ML estimates for possibly hypothetical materials (not first-principles results):

LiLa2Pd6 (#225) / ML-r2SCAN meta-GGA / formation enthalpy: -0.76 eV/atom
ScSe (P63/mmc) / ML-DFT (PBEsol) / ρ(300 K): 52 μΩ·cm
NpH3 (#194) / ML-r2SCAN meta-GGA / formation enthalpy: -0.53 eV/atom
Ca5N2S2 (#12) / ML-r²SCAN+rVV10 / formation enthalpy: -1.61 eV/atom